At the ML-r2SCAN+rVV10 with HSE06 band edges level, gold (110) on lithium oxide (111) (remark: this method failed a lab check) shows an n-type SBH of 4.6 eV. At the ML-r2SCAN+rVV10 with HSE06 band edges level, P63/mmc NbSe2(0001) on P21/m PbTi3O7(001), fit 2 (remark: this method failed a lab check) shows an n-type SBH of 2.2 eV. According to ML-r2SCAN+rVV10 with HSE06 band edges, molybdenum mononitride (10-10) on tricalcium tungstate (010) (remark: this method failed a lab check) has an n-type SBH of 0.5 eV. According to ML-r2SCAN+rVV10 with HSE06 band edges, P42/mnm RuO2(110) on Fd-3m C(100), fit 2 (remark: this method failed a lab check) has an n-type SBH of 4.4 eV. According to ML-r2SCAN+rVV10 with HSE06 band edges, AuSn (10-11) on calcium titanate (001) (remark: this method failed a lab check) has an n-type SBH of 0.4 eV. According to ML-r2SCAN+rVV10 with HSE06 band edges, R3m NiS(10-11) on I4mm BaSrTi2O6(100) [perovskite (110)] (remark: this method failed a lab check) has an n-type SBH of 0.4 eV. According to ML-r2SCAN+rVV10 with HSE06 band edges, β-W (111) on tetragonal zirconia (101) (remark: this method failed a lab check) has an n-type SBH of 1.6 eV. According to ML-r2SCAN+rVV10 with HSE06 band edges, Zr5Te6 (10-10) on praseodymium oxybromide (001) (remark: this method failed a lab check; 4f levels left out) has an n-type SBH of 1.4 eV. According to ML-r2SCAN+rVV10 with HSE06 band edges, P63/mmc Ta2AlC(0001) on Fm-3m GeTe(100) (remark: this method failed a lab check) has an n-type SBH of 0.3 eV. At the ML-r2SCAN+rVV10 with HSE06 band edges level, magnesium (0001) on magnesium sulfide (100) (remark: this method failed a lab check) shows an n-type SBH of 1.1 eV. According to ML-r2SCAN+rVV10 with HSE06 band edges, Im-3m W(110) on F-43m CuI(110) (remark: this method failed a lab check) has an n-type SBH of 1.2 eV. According to ML-r2SCAN+rVV10 with HSE06 band edges, Fm-3m Ag(110) on Fdd2 Ag2O3(010) (remark: this method failed a lab check) has an n-type SBH of 0.4 eV. At the ML-r2SCAN+rVV10 with HSE06 band edges level, Fm-3m Pb(100) on I41/a NbO2(100) (remark: this method failed a lab check) shows an n-type SBH of 0.4 eV. According to ML-r2SCAN+rVV10 with HSE06 band edges, iron (100) on magnesium oxide (100), fit 2 (remark: this method failed a lab check) has an n-type SBH of 2.5 eV. At the ML-r2SCAN+rVV10 with HSE06 band edges level, ScPd3 (100) on lanthanum yttrium oxide (100) (remark: this method failed a lab check) shows an n-type SBH of 2.6 eV. According to ML-r2SCAN+rVV10 with HSE06 band edges, discandium carbide (01-11) on zinc cyanamide (110), fit 2 (remark: this method failed a lab check) has an n-type SBH of 2.0 eV. At the ML-r2SCAN+rVV10 with HSE06 band edges level, P6/mmm SrAg5(11-21) on P4/nmm LaOBr(001) (remark: this method failed a lab check) shows an n-type SBH of 0.9 eV. At the ML-r2SCAN+rVV10 with HSE06 band edges level, titanium silicon carbide (0001) on AlInAs2 (100) [zincblende (110)] (remark: this method failed a lab check) shows an n-type SBH of 0.4 eV. At the ML-r2SCAN+rVV10 with HSE06 band edges level, HfRu (110) on Zr3GeO8 (001) (remark: this method failed a lab check) shows an n-type SBH of 1.3 eV. At the ML-r2SCAN+rVV10 with HSE06 band edges level, actinium dihydride (111) on calcium magnesium nitride (0001) (remark: this method failed a lab check) shows an n-type SBH of 1.6 eV. At the ML-r2SCAN+rVV10 with HSE06 band edges level, P63/mmc Ti(10-10) on P6/mmm Li3N(10-10) (remark: this method failed a lab check) shows an n-type SBH of 0.0 eV. According to ML-r2SCAN+rVV10 with HSE06 band edges, Ni3Sn4 (100) on SiC2N4 (110) (remark: this method failed a lab check) has an n-type SBH of 3.1 eV. According to ML-r2SCAN+rVV10 with HSE06 band edges, indium (110) on beryllium sulfide (110) (remark: this method failed a lab check) has an n-type SBH of 1.5 eV. According to ML-r2SCAN+rVV10 with HSE06 band edges, titanium trialuminide (001) on cesium hexafluorogermanate (110) (remark: this method failed a lab check) has an n-type SBH of 1.2 eV.